Estimated by a model fitted to DFT

Within ML-r²SCAN+rVV10, orthorhombic BaPd(010) on a cubic GaP(110) substrate (remark: this method failed a lab check: work of separation) is found to have a work of separation per unit area of 0.93 J m-2.
cubic LaZn(110) on a tetragonal W5Si3(101) substrate was studied in ML-r²SCAN+rVV10, where its work of separation per unit area equals 3.05 J m-2.